Surrogate-model predictions

[ML-HSE06] bixbyite In2O3, interstitial Ni and the O interstitial on neighbouring sites: defect-pair binding energy for Ni_i(0) + O_i(0) → Ni_i–O_i(0) = 1.63 eV
[estimated HSE06] α-SnO [P4/nmm], nearest-neighbour configuration of a single Mg atom replacing Sn and substitutional Zn on the Sn site: binding energy (positive if they attract) (Mg_Sn(0) + Zn_Sn(-2) → Mg_Sn–Zn_Sn(-2)) = 0.24 eV
[surrogate HSE06] monoclinic HfO2, interstitial cobalt beside a vacancy on the hafnium site: binding energy with pair and constituents neutral = 6.86 eV
[ML-r2SCAN] SiC [F-43m], Zr substituting C and migrating via a C vacancy, q = +4, 3C: rate-limiting migration barrier = 4.68 eV